Estimates for ideal, clean interfaces

According to ML-predicted r2SCAN+rVV10, P4/mmm CuAu(001) on Pnma PbBi2S4(001) (remark: this method failed a lab check: work of separation) has an interface separation energy of 1.81 J/m².
According to ML-predicted r2SCAN+rVV10, hexagonal V2AlC(10-10) with a cubic NdSe(100) overlayer has an interface separation energy of 1.4 J/m².
At the ML-predicted r2SCAN+rVV10 level, P63/mmc Ti2AlC(0001) on C2/m Zn2V2O7(111) (remark: this method failed a lab check: work of separation) shows an interface separation energy of 3.98 J/m².
At the ML-predicted r2SCAN+rVV10 level, P63/mmc PtSn(10-11) on I4/mcm Hf2Ge(101) shows an interface separation energy of 3.35 J/m².
At the ML-predicted r2SCAN+rVV10 level, Im-3m Mo(100) on R-3m PtCoO2(0001) shows an interface separation energy of 6.35 J/m².
At the ML-predicted r2SCAN+rVV10 level, cubic TmAu(110) with an orthorhombic W2C(010) overlayer shows an interface separation energy of 3.8 J/m².
At the ML-predicted r2SCAN+rVV10 level, rhombohedral BaGeF6(10-10) with a cubic TbN(100) overlayer shows an interface separation energy of 0.89 J/m².
According to ML-predicted r2SCAN+rVV10, monoclinic Lu2WO6(001) with a hexagonal LaGa2(10-11) overlayer (remark: this method failed a lab check: work of separation) has an interface separation energy of 1.42 J/m².